## C₂₂H₃₆HfN₆O₁₂ (P1̄, no. 2)
ML-DFT-HSE06 results
estimated band gap Eg: 4.44 eV

## In₀.₈₇₅Ga₀.₁₂₅As/In₀.₃₁₂₅Al₀.₆₈₇₅As₀.₅Sb₀.₅ heterostructure, strained to In₀.₂₅Al₀.₇₅Sb (001)
ML-HSE06 with spin–orbit coupling results
remark: this method failed a lab check
CBM of In₀.₃₁₂₅Al₀.₆₈₇₅As₀.₅Sb₀.₅ relative to In₀.₈₇₅Ga₀.₁₂₅As: 1.07 eV

## strontium niobium oxide (Sr₃Nb₂O₈) (R3̄m, no. 166), (101̄1)-oriented surface, from the bulk band edges
ML-DFT-HSE06 results
E_vac − E_VBM: 5.71 eV

## ScZrMoO6 (P42nm), (100) surface
ML-BEEF-vdW, on RPBE's structures results
ΔE_ads of S* (DFT, BEEF-vdW): -0.02 eV

## amorphous Si51Mg20Al16Co13 oxide
ML-DFT-r2SCAN results
remark: a learned potential made the glass
DC dielectric constant: 6.38

## potassium calcium oxide (K₂Ca₆O₇) (Pnnm, no. 58), (010)-oriented surface
ML-DFT-r2SCAN results
specific surface energy: 0.67 J m⁻²

## sodium tin oxide (Na₄SnO₄) (I4̄, no. 82), Pr on the Na site, optimal growth conditions for forming the defect
ML-r2SCAN with HSE06 band edges results
remark: further charges may be stable
energy of defect formation with the Fermi level at the gap centre: 0.09 eV

## intermetallic Hf₆NbIn₅ (Cmmm, no. 65), paired Hf-on-In and In-on-Hf antisites, charge: 0
ML-DFT-r2SCAN results
close anti-site pair energy: 0.77 eV

## barium scandium iridium oxide (Ba₃ScIrO₆) (R3̄c, no. 167), temperature: 300 K
ML-DFT-r2SCAN results
lattice thermal conductivity κ_pure of isotopically pure material: 6.2 W m-1 K-1

## Ba5Mg4Zn4 (I4/m), (110) surface
ML-RPBE results
DFT (RPBE) adsorption energy for S*: -2.60 eV

## (211)-oriented BaSrGaRuO₆ surface (F4̄3m, no. 216)
ML-DFT-r2SCAN results
specific surface energy: 1.27 J m⁻²

## Pt(001) on a NbB(010) (CrB structure) substrate
ML-r2SCAN+rVV10 results
remark: this method failed a lab check
interfacial cleavage energy: 5.48 J m⁻²

## CsW2O6 (Fd-3m)
ML-r2SCAN+rVV10 results
K0: 162 GPa

## a-Hf₁₈Si₁₁.₃Ge₄O₆₆.₇
ML-r2SCAN+rVV10 results
remark: a learned potential made the glass
density: 6.16 g/cm3

## titanium chromium telluride (Ti₆CrTe) (Pm3̄, no. 200), (221)-oriented surface
ML-r2SCAN+rVV10 results
specific surface energy: 1.84 J m⁻²

## K₃H₅P₄O₁₄ (C2/c, no. 15), temperature: 300 K
ML-DFT-r2SCAN results
lattice thermal conductivity κ_pure of isotopically pure material: 0.95 W m-1 K-1

## Fe(110) on a BAs(110) (zinc blende structure) substrate
ML-r2SCAN+rVV10 with HSE06 band edges results
φBn: 1.32 eV

## aluminum vanadium gallium oxide (Al₃V₄GaO₁₆) (I4₁/amd, no. 141), vacant O site
ML-DD-RSH-CAM results
remark: further charges may be stable
(+1/0) defect level above the top of the valence band: 4.96 eV

## BaNi2Au4 (I4/mmm), (321) surface
ML-DFT-r2SCAN results
specific surface energy: 0.79 J m⁻²

## magnesium calcium rhodium telluride (MgCa₃Rh₄Te₄) (P4̄3m, no. 215), (111)-oriented surface
ML-RPBE results
DFT (RPBE) adsorption energy for N*: 0.36 eV

## CsH₃AsO₃Nb (P2₁/c, no. 14)
ML-r2SCAN and r2SCAN+rVV10 results
electronic dielectric constant: 3.41

## strontium lanthanum aluminum nitride (SrLa₂AlN) (P4/mmm, no. 123), (103)-oriented surface
ML-DFT-r2SCAN results
specific surface energy: 0.80 J m⁻²

## Ta2Ti5Mn3V10 (P3m1)
ML-DFT-r2SCAN results
estimated band gap Eg: 0.00 eV

## amorphous Si66Cr17La17 oxynitride with 14% N
ML-r2SCAN+rVV10 results
remark: a learned potential made the glass
E_form: -2.78 eV atom⁻¹

## rubidium chromium oxide (RbCr₃O₈) (Pnma, no. 62)
ML-r2SCAN+U, with HSE06's ε∞ results
static dielectric constant ε0: 7.5

## CsK(SeH)Cl (P21/m)
ML-DFT-r2SCAN results
electron effective mass: 0.42 m₀

## Ba2HoRuO6 (Fm-3m)
ML-DFT-r2SCAN results
electron effective mass: 0.80 m₀

## molybdenum oxide (MoO₃) (Pna2₁, no. 33), N on the O site
ML-DFT-HSE06 results
remark: further charges may be stable
(+1/0) defect level above the top of the valence band: 1.27 eV

## Ta₃Al₄InB₂C (Pm3̄m, no. 221)
ML-DFT-r2SCAN results
enthalpy of formation: -0.24 eV atom⁻¹

## (210)-oriented B₄CO₄ surface (I4̄, no. 82)
an ML model of the study of adsorption in HSE06 (starting from r2SCAN's structures) results
H₂O adsorption energy (HSE06): -1.24 eV

## CoNbB metallic glass (atomic ratio Co:Nb:B = 72:22:6)
ML-DFT-r2SCAN results
remark: a learned potential made the glass
E_form: 0.05 eV atom⁻¹

## Ca2NbN3 (I4/m)
ML-DFT-r2SCAN results
remark: without LO-TO splitting
top zone-centre optical mode: 868 cm⁻¹